{"compound": "orthorhombic Mo3Sc2O12", "method": "ML-r2SCAN meta-GGA", "static permittivity": 8.8}